Estimates, from a fitted model

For each compound: ML-estimated bandgap [electron volts]; ML-estimated shear modulus [GPa]; ML-estimated Debye temperature Θ_D [kelvin]; ML-estimated incompressibility [GPa]; ML-estimated formation enthalpy [eV/atom]
NaCdSb: 0.50 14 179 31 -0.38
CaPH3O5: 7.5 24 454 51 -2.19
LaLiGeS4: 3.2 22 275 42 -1.48
Cs3Tb0.5Nd0.5Cl6: 6.4 7.3 147 16 -2.46
As0.05PtO1.95: 1.4 71 353 210 -0.60
Li3Ta0.9V0.1Te4: 1.7 5.0 119 11 -0.76
LiNaSb: 0.76 14 235 24 -0.56
YbTaS4 (C2/c): 1.9 30 243 64 -1.54
Si0.99Sn0.01: 1.1 62 608 90 -0.05
BiKTe2: 0.58 16 166 28 -0.61
AgIn3P0.16As1.84Se2: 0.56 21 204 52 -0.38
Zn0.4Cd1.6Os2O7: 0.21 61 407 180 -1.26
ScNaK2I6: 2.8 6.6 130 13 -1.54
Ba0.74Cu1.26GeAs2: 0.76 32 266 60 -0.45
MgCaS2: 4.6 45 461 66 -2.10
Ag2Hg3Ge2S8: 2.0 17 190 42 -0.33